Surrogate-model predictions

We ran ML-predicted r²SCAN+rVV10 on Pnma PtSi(100)/P6$_{3}$/m Ba$_{4}$Ta$_{2}$O$_{9}$(0001) (remark: this method failed a lab check: work of separation) and found that its interface separation energy is 0.68 J m⁻².

When I4/mcm W5Si3(101) on P63/mmc Nb4AlC3(0001) is calculated with ML-predicted r²SCAN+rVV10, the interface separation energy is 4.64 J m⁻².

When SnO$_{2}$(110) with an In(101) overlayer is calculated with ML-predicted r²SCAN+rVV10 (remark: this method failed a lab check: a work of adhesion's change between two substrates), the work of interfacial separation per unit area is 1.29 J m⁻².

When P6$_{3}$/mmc Ti$_{2}$GaN(10-10)/Cmcm BaZnOS(110) is calculated with ML-predicted r²SCAN+rVV10 (remark: this method failed a lab check: work of separation), the interface separation energy is 1.9 J m⁻².

We ran ML-predicted r²SCAN+rVV10 on Pm-3m SrHg(110)/P-4m2 AlInP$_{2}$(112) [zincblende (110)] (remark: this method failed a lab check: work of separation) and found that its interface separation energy is 1.56 J m⁻².

When the BaSnF₆(11-20) (R-3)/HfO₂(001) (P4₂/nmc) interface is calculated with ML-predicted r²SCAN+rVV10, the interface separation energy is 1.43 J m⁻².

When Fm-3m RbBr(100)/P6$_{3}$mc AlN(10-10) is calculated with ML-predicted r²SCAN+rVV10, the interface separation energy is 0.82 J m⁻².

When P6$_{3}$/mmc Tc(0001)/Pm-3m YPt$_{3}$(111) is calculated with ML-predicted r²SCAN+rVV10, the interface separation energy is 4.03 J m⁻².

We ran ML-predicted r²SCAN+rVV10 on Cmcm HfSi$_{2}$(010)/Fd-3m Gd$_{2}$Ti$_{2}$O$_{7}$(100) (remark: this method failed a lab check: work of separation) and found that its interface separation energy is 1.51 J m⁻².

When Cmc21 MoP2(010) on I-42d SiO2(001) is calculated with ML-predicted r²SCAN+rVV10 (remark: this method failed a lab check: work of separation), the interface separation energy is 1.41 J m⁻².

When Pnnm Pd$_{2}$B(010)/P6/mmm MgB$_{2}$(0001) is calculated with ML-predicted r²SCAN+rVV10, the interface separation energy is 2.53 J m⁻².

When Im-3m Na(110)/4H SiC(10-10) is calculated with ML-predicted r²SCAN+rVV10 (remark: this method failed a lab check: work of separation), the interface separation energy is 1.65 J m⁻².

When P-6m2 WN(10-10)/Fm-3m LaBi(100) is calculated with ML-predicted r²SCAN+rVV10, the interface separation energy is 1.43 J m⁻².

We ran ML-predicted r²SCAN+rVV10 on I4/m Ta$_{4}$N$_{5}$(001)/Fd-3m Lu$_{2}$Ti$_{2}$O$_{7}$(100) (remark: this method failed a lab check: work of separation) and found that its interface separation energy is 1.95 J m⁻².

We ran ML-predicted r²SCAN+rVV10 on Fd-3m LiGa(110)/P6$_{3}$/mmc Tc(0001) and found that its interface separation energy is 3.09 J m⁻².

We ran ML-predicted r²SCAN+rVV10 on P6/mmm ThIr$_{5}$(10-10)/I-42d CuPN$_{2}$(100) (remark: this method failed a lab check: work of separation) and found that its interface separation energy is 3.65 J m⁻².

When R-3c LaCuO$_{3}$(10-14)/Pnma BaH$_{2}$(100) is calculated with ML-predicted r²SCAN+rVV10 (remark: this method failed a lab check: work of separation), the interface separation energy is 1.75 J m⁻².

When Im-3m Li(100) on Pm-3m LuPd(100) is calculated with ML-predicted r²SCAN+rVV10, the interface separation energy is 2.2 J m⁻².

When Pa-3 ZnSe$_{2}$(100)/Pa-3 MgSe$_{2}$(100) is calculated with ML-predicted r²SCAN+rVV10, the interface separation energy is 0.75 J m⁻².

We ran ML-predicted r²SCAN+rVV10 on P6/mmm HfB$_{2}$(11-20)/P-1 HfZrO$_{4}$(001) [baddeleyite (001)] (remark: this method failed a lab check: work of separation) and found that its interface separation energy is 2.2 J m⁻².

When R3m NiS(11-20)/P-6m2 ZrTe(10-10) is calculated with ML-predicted r²SCAN+rVV10, the interface separation energy is 0.43 J m⁻².

We ran ML-predicted r²SCAN+rVV10 on Fd-3m HfMo$_{2}$(100)/Pm-3m YPt$_{3}$(100) and found that its interface separation energy is 5.69 J m⁻².

We ran ML-predicted r²SCAN+rVV10 on Cmcm ZrSi$_{2}$(001)/P6$_{3}$/mcm Ti$_{5}$Si$_{3}$(10-10) and found that its interface separation energy is 3.84 J m⁻².

We ran ML-predicted r²SCAN+rVV10 on P6$_{3}$/mmc Sm(0001)/R-3m Bi$_{2}$Te$_{3}$(0001) (remark: this method failed a lab check: work of separation) and found that its interface separation energy is 1.63 J m⁻².